Output of a DFT surrogate for real and hypothetical materials (not first-principles results):

## Be₂Cd₄InCuS₈(201̄) slab in C2
ML-r2SCAN+rVV10 results
specific surface energy: 0.68 J m-2

## VN (100)/1L GaTe
ML-r2SCAN+rVV10 with HSE06 band edges results
remark: this method failed a lab check
n-type Schottky barrier height: 0.41 eV

## Cu₃SiSeS₃ in Pm
ML-r2SCAN+rVV10 results
shear modulus μ: 29.7 GPa

## K₂Li₂GeO₄(010) slab in P1̄, from the bulk band edges
ML-DFT-HSE06 results
IP: 4.64 eV

## barium copper sulfur fluoride(100) slab in P4/nmm, from the bulk band edges
ML-DFT-HSE06 results
IP: 3.77 eV

## RbAl₅Se₈ in C2/m
ML-DFT-HSE06 results
high-frequency relative permittivity: 5.95

## two-layer In₂Si₂O₅(OH)₄
ML-r2SCAN+rVV10 results
remark: this method failed a lab check
work of separation: 0.426 J m-2

## GeGaMgN₃ in P2₁
an ML model of a calculation of effective masses (r2SCAN on HSE06's structure, without spin-orbit coupling) results
average hole effective mass: 1.75 m₀

## hexagonal Co (101̄0) on cubic Laves phase PrMg₂ (100)
ML-r2SCAN+rVV10 results
remark: this method failed a lab check
work of separation: 2.92 J m-2

## GaAs–Zn₀.₅Hg₀.₅S heterointerface grown on ZnS₀.₃₇₅Se₀.₆₂₅(110)
ML-HSE06 with spin–orbit coupling results
remark: this method failed a lab check
CBO (second layer relative to the first layer): -0.82 eV

## hexagonal C (0001) on monoclinic Pt₅Se₄ (001)
ML-r2SCAN+rVV10 results
remark: this method failed a lab check
work of separation: 0.34 J m-2

## Sc₃BTe₂ in P321
ML-DFT-r2SCAN results
heat of formation: -1.02 eV/atom